NiInAlBr6 in P2_1/m / ML-r2SCAN / effective hole mass 2.57 m_e
AlHTe in P2_1 / ML-r²SCAN+rVV10 / effective hole mass 0.92 m_e